README: all listed values are machine-learned estimates of what the stated method would give and should not be cited as calculations or measurements. Some random noise has been added.

Using ML-estimated r2SCAN meta-GGA, we find that the segregation energy (final minus initial energy as the dopant leaves the semiconductor interior for the best interface site) for an extra fluorine atom between lattice sites at the interface between amorphous Al2Si2O7 and germanium (100) (remark: an idealized interface; a learned potential made the glass) is -1.7 eV.
For beryllium occupying one Si site at the buried interface of Er3Si5 (AlB2 type with ordered vacancies)-covered silicon (110) (remark: an idealized interface), the segregation energy (minimum dopant energy over interface sites minus its energy within the semiconductor) expected from ML-estimated r2SCAN meta-GGA is -1.5 eV.
The ML-estimated r2SCAN meta-GGA data give the interface segregation energy (referenced to the dopant inside the semiconductor, negative if the best interface site attracts it) for ruthenium at an interstitial site located at the silicon (100)/NbRh3 boundary (remark: an idealized interface) as -2.2 eV.
Q: What is the ML-estimated r2SCAN meta-GGA segregation energy per dopant atom for an interstitial hafnium atom at the interface of silicon (110) with an overlayer of ruthenium dioxide (rutile type) (remark: an idealized interface)? A: -3.67 eV.
With ML-estimated r2SCAN meta-GGA, the dopant segregation energy (positive if the dopant prefers the semiconductor interior to every interface site) for a single indium atom replacing Ge at the plane of contact between Zr2Rh (relaxed from COD 1524522) and germanium (111) (remark: an idealized interface) is -0.86 eV.
In the ML-estimated r2SCAN meta-GGA description of substitutional tin on the Ge site in the interfacial region of V3Ge (relaxed from COD 1538974)/germanium (110) (remark: an idealized interface), the segregation energy (negative when the best interface site is more stable than a site inside the semiconductor) is about -0.3 eV.
For the C_Si substitutional defect at the boundary between silicon (110) and a film of palladium monosilicide (remark: an idealized interface), ML-estimated r2SCAN meta-GGA gives the segregation energy (energy change on moving the dopant from inside the semiconductor to its most stable interface site) as -0.2 eV.
When substitutional tin on the Si site at the SiGe (110) face beneath a layer of Y3Si5 (remark: an idealized interface) is treated with ML-estimated r2SCAN meta-GGA, the segregation energy is about -0.2 eV.
For nitrogen on a host lattice site at the junction of Rh3Se8 (relaxed from COD 9008145) and silicon (100) (remark: an idealized interface), we find the ML-estimated r2SCAN meta-GGA interface segregation energy (referenced to the dopant inside the semiconductor, negative if the best interface site attracts it) to be -2.3 eV.
Question: For an interface between sodium and silicon (100) containing boron at an interstitial site (remark: an idealized interface), what is the segregation energy (energy change on moving the dopant from inside the semiconductor to its most stable interface site) in ML-estimated r2SCAN meta-GGA? Answer: -2.2 eV.
Q: What is the ML-estimated r2SCAN meta-GGA segregation energy (dopant energy at the best interface site minus that inside the semiconductor) for the O_i defect at the plane of contact between Ni3Ge and silicon (111) (remark: an idealized interface)? A: -0.1 eV.
According to ML-estimated r2SCAN meta-GGA, the interface segregation energy (referenced to the dopant inside the semiconductor, negative if the best interface site attracts it) for a substitutional arsenic atom located at the silicon (100)/Hf4CuSi4 boundary (remark: an idealized interface) equals -1.0 eV.
Based on ML-estimated r2SCAN meta-GGA, the dopant segregation energy (best interface site relative to the semiconductor interior, negative if the interface is preferred) for the Sn_Si substitutional defect at an interface site in the Sr5Ge3/silicon (110) stack (remark: an idealized interface) is estimated at -1.2 eV.
Result for carbon at a site normally held by Si at the boundary between SiGe (110) and a film of Ti2Pd3 (remark: an idealized interface), ML-estimated r2SCAN meta-GGA level, segregation energy per atom (most stable interface position minus a position inside the semiconductor): -0.4 eV.
For a single boron atom replacing Si located at the silicon (100)/Mo3Ga boundary (remark: an idealized interface), the interfacial segregation energy expected from ML-estimated r2SCAN meta-GGA is -0.93 eV.
[ML-estimated r2SCAN meta-GGA] The dopant segregation energy (positive if the dopant prefers the semiconductor interior to every interface site) for scandium at an interstitial site at the buried interface of dizirconium silicide (relaxed from COD 2310931)-covered germanium (111) (remark: an idealized interface) is -2.6 eV.
